Learned estimates of DFT results for known or invented materials:

ML-DFT-r2SCAN run on triclinic BaCu2P2O6 in P-1, triclinic finished: shear modulus = 20 GPa
ML-DFT-HSE06 run on (100) triclinic K2Rb2Gd8OsO14 surface in P1, triclinic, from the bulk band edges finished: ionization energy = 2.3 eV